Machine-learning estimates, not calculations

estimated r2SCAN+rVV10 run on Fm-3m Co2FeAl(111) on P63/mmc InGaO3(10-12) (remark: this method failed a lab check: work of separation) finished: work of separation (WoS) = 2.08 J m-2
estimated r2SCAN+rVV10 run on hexagonal YGa2(10-11)/cubic TmMg(100) junction finished: work of separation (WoS) = 2.38 J m-2
estimated r2SCAN+rVV10 run on Fdd2 Y3Ge5(001) on I4/mcm Ta2B(001) finished: work of separation (WoS) = 4.24 J m-2
estimated r2SCAN+rVV10 run on chalcopyrite AgGaTe2(110)/rhombohedral CuFeO2(01-12) junction finished: work of separation (WoS) = 0.72 J m-2
estimated r2SCAN+rVV10 run on trigonal Ta2C(10-10)/cubic Nb3Pt(100) junction finished: work of separation (WoS) = 6.13 J m-2
estimated r2SCAN+rVV10 run on P63/mcm Zr5Al3C(10-10) on Pm-3m TlBr(110) (remark: this method failed a lab check: work of separation) finished: work of separation (WoS) = 0.91 J m-2
estimated r2SCAN+rVV10 run on P-31c Ti6O(0001) on Pnma Nb2C(100) finished: work of separation (WoS) = 4.54 J m-2
estimated r2SCAN+rVV10 run on Pnma Ir2Si(100) on I41/amd Sn(110) finished: work of separation (WoS) = 2.99 J m-2
estimated r2SCAN+rVV10 run on CsCl-type HoHg(110)/cubic CdF2(110) junction (remark: this method failed a lab check: work of separation) finished: work of separation (WoS) = 2.74 J m-2
estimated r2SCAN+rVV10 run on cubic CaS(100)/monoclinic Ag2SiS3(001) junction finished: work of separation (WoS) = 0.52 J m-2
estimated r2SCAN+rVV10 run on hexagonal Tc(10-10)/orthorhombic Pd3Te2(010) junction finished: work of separation (WoS) = 3.14 J m-2
estimated r2SCAN+rVV10 run on rhombohedral PdCoO2(0001)/trigonal Sc2C(01-11) junction finished: work of separation (WoS) = 5.45 J m-2